crystal  space group  case  functional  remark  result
amorphous In26Ge14Sn48Te12  -  -  ML-r2SCAN+rVV10  a learned potential made the glass  formation energy 0.05 eV atom⁻¹
PdCoGe2  P21/m  (011) surface plane  ML-RPBE  -  RPBE ΔE_ads(*H) -0.07 eV
Tl2(SH)Br  P21/m  -  ML-r2SCAN+rVV10  -  hole effective mass m_p* 0.59 m_0
Rb3V5O14  P31m  -  ML-HSE06, on the structure from r2SCANh  -  HSE06 electronic dielectric constant 3.68
Bi2La6AsSe3  R-3  -  ML-r2SCAN+rVV10  -  estimated E_gap 0.00 eV
amorphous Si86Ta14 oxide  -  -  ML-r²SCAN  a learned potential made the glass  ε(0) 4.81
AlTlO2  Pna21  hydrogen in an interstitial position (H(i)), in the growth that favours it most  ML-r2SCAN with HSE06 band edges  further charges may be stable  formation energy with the Fermi level at midgap 0.93 eV
Bi2Ti2HfSc  I4mm  -  ML-r²SCAN  -  formation energy per atom -0.36 eV atom⁻¹
Er5Si3 on SiGe(110)  -  -  ML-r2SCAN with HSE06 band edges  this method failed a lab check; 4f levels left out  Schottky barrier Φ_n 0.56 eV
NaTbSi2O6  P-1  (1-10) surface  ML-r²SCAN  4f levels left out  ionization energy 6.31 eV
amorphous Sb23Ge5S47Se25  -  -  ML-r²SCAN  a learned potential made the glass  ε(0) 14.7
C12H6N2S3  P2/m  at 300 K  ML-r²SCAN  -  isotopically pure lattice thermal conductivity 1.79 W/m-K
bilayer Ti2AsS2  -  -  ML-r2SCAN+rVV10  this method failed a lab check  separation energy per unit area 0.370 J m-2
1L-SnO/As(0001)  -  -  ML-r2SCAN+rVV10 with HSE06 band edges  this method failed a lab check  Schottky barrier Φ_n 2.04 eV
Al2MgSiN4  P-1  terbium-for-magnesium substitution (Tb(Mg))  ML-HSE  further charges may be stable; 4f levels left out  charge-state transition level (0/1−) referenced to the VBM 4.97 eV
PaMg2K3S6  C2/m  -  ML-r²SCAN  -  high-frequency dielectric constant ε_∞ (r2SCAN) 4.43
Pm-3m NiAl(110) on P-43m Cu3TaSe4(100)  -  -  ML-r2SCAN+rVV10 with HSE06 band edges  this method failed a lab check  Schottky barrier Φ_n 1.07 eV
P63/mmc Zr(10-11)/P4mm BaTiO3(110) interface  -  -  ML-r2SCAN+rVV10  this method failed a lab check  work of separation per unit area 2.53 J m-2
Tm3S4  C2/m  sulfur vacancy hopping, path: the easiest  ML-r2SCAN on a learned potential's paths  -  diffusion barrier 2.02 eV
Bi2FeK3  P21/c  (10-1) surface plane  ML-r2SCAN+rVV10  -  surface energy γ 0.26 J m-2
GeAs2  Pa-3  neutral As vacancy, As-rich  ML-r²SCAN  -  formation energy 1.06 eV
amorphous Zr57Si43 oxynitride with 14% N  -  -  ML-r2SCAN with HSE06's shift  a learned potential made the glass; this method failed a lab check  estimated optical band gap (Tauc) 4.30 eV
MgCO3  R-3c  Cl on O's site  ML-r2SCAN with HSE06 band edges  further charges may be stable  charge-state transition level (1+/0) referenced to the VBM 4.71 eV
F-43m ZnS(110) grown on Fm-3m ZrO2(110)  -  -  ML-r2SCAN+rVV10 with HSE06 band edges  -  ΔE_v (film relative to the substrate) 1.76 eV